# Learned estimates of DFT results for known or invented materials

With ML-r2SCAN meta-GGA, we obtain for Au3La on amorphous Al2O3 (remark: a learned potential made the glass) a W_sep (unrelaxed) of 1.70 J/m2. With ML-r2SCAN meta-GGA, we obtain for ZrRhIrIn [F-43m] a formation energy per atom of -0.76 eV atom⁻¹. With ML-HSE06 hybrid DFT, we obtain for a F interstitial (F_i) in triclinic C12H7CuF5N [P-1] (remark: further charges may be stable) a (+/0) defect level above the top of the valence band of 0.33 eV. Calculations on orthorhombic Ag2 Hf1 Rb2 S4 [C222] with ML-r2SCAN+rVV10 (remark: without LO-TO splitting) yield a highest Γ-point phonon frequency of 382 cm⁻¹. With ML-r2SCAN meta-GGA, we obtain for the (111) surface of orthorhombic Mg9 Ni4 Y11 [Cmmm] a γ_surf of 1.10 J/m2. Calculations on a neutral vacant O site (VO) in monoclinic Ni1 O14 P5 [P21/c] (at the O-rich extreme) with ML-r2SCAN meta-GGA yield an E_form of 1.63 eV. With an ML model of a dielectric-dependent hybrid with spin–orbit coupling, we obtain for the La0.5Bi0.5Ga0.5Y0.5O3/LaxY1−xScO3 (x = 0.5) interface, pseudomorphic on LaGa0.5Y0.5O3(001) (remark: this method failed a lab check) a ΔE_v (first layer relative to the second layer) of 0.62 eV. With ML-r2SCAN+rVV10, quasi-harmonic to first order, we obtain for tetragonal Bi4 Cs2 Na9 Rb1 [P4/mmm] an average linear CTE at 300 K (r2SCAN) of 38.9 ppm/K. With ML-r2SCAN with HSE06 band edges, we obtain for the interface between Pt3Zn and InGaP2(001) (remark: this method failed a lab check) an electron barrier height of 0.87 eV. Calculations on orthorhombic As1 O12 P1 Sb2 Zn2 [Pnma] with ML-HSE06 hybrid DFT yield an estimated E_g of 3.50 eV. Calculations on monoclinic Cs2 Cu2 Te4 Th1 [C2/m] with ML-r2SCAN+rVV10 (remark: without LO-TO splitting) yield a highest Γ-point phonon frequency of 171 cm⁻¹. With ML-DD-r2SCANH with spin-orbit coupling, we obtain for orthorhombic Al1 Li1 Se1 Te1 [Pna21] an estimated E_g of 4.15 eV.